Machine-learned estimates follow: all values approximate what the named method would give, and none is a calculation or measurement. Some random noise has been added.

[surrogate r2SCAN] The energy of segregation (dopant at the optimal interface site minus dopant in the semiconductor) for Be occupying one Si site placed at the PtTe2 (relaxed from COD 1537197)-on-Si(110) interface (remark: an idealized interface) is -1.8 eV.
We report the surrogate r2SCAN segregation energy (final minus initial energy as the dopant leaves the semiconductor interior for the best interface site) for one Ru atom in an interstitial position at the interface that SiGe(001) forms with amorphous Dy2O3 (remark: an idealized interface; a learned potential made the glass) as about -0.11 eV.
Note on interstitial Pt at the interface of SiGe(001) with an overlayer of In (body-centred tetragonal) (remark: an idealized interface): interface segregation energy (lowest-energy interface site minus semiconductor bulk site) with surrogate r2SCAN is -2.4 eV.
The surrogate r2SCAN data give the segregation energy (dopant energy at the best interface site minus that inside the semiconductor) for substitutional As at the interface of ScIr on Si(110) (remark: an idealized interface) as -1.2 eV.
Modelling substitutional As at the junction of PdIn (CsCl type) and Ge(001) (remark: an idealized interface) with surrogate r2SCAN, one finds that the bulk-to-interface transfer energy (dopant energy at the best interface site minus that in the semiconductor) is -0.9 eV.
When Be substituting for Si at the junction of WGe2 (MoSi2 type) and Si(001) (remark: an idealized interface) is treated with surrogate r2SCAN, the segregation energy (best interface site versus semiconductor bulk, negative values favour pile-up) is about -1.4 eV.
According to surrogate r2SCAN, the segregation energy (final minus initial energy as the dopant leaves the semiconductor interior for the best interface site) for one Hf atom in an interstitial position at the interface of TiAl on Si(110) (remark: an idealized interface) equals -4.46 eV.
Next is the RhSi/Si(110) heterointerface hosting the S_Si substitutional defect (remark: an idealized interface), where surrogate r2SCAN puts the solute segregation energy (energy with the dopant at its preferred interface site less that with it in the semiconductor) at -1.7 eV.
For the HfGe (FeB type)/Si(110) interface with B on the Si sublattice (remark: an idealized interface), the best-site segregation energy (interface minus semiconductor interior) expected from surrogate r2SCAN is -1.8 eV.
When one Bi atom in place of a host Si atom at the interface of SiGe(110) with an overlayer of V (remark: an idealized interface) is treated with surrogate r2SCAN, the bulk-to-interface transfer energy (dopant energy at the best interface site minus that in the semiconductor) is about -0.9 eV.
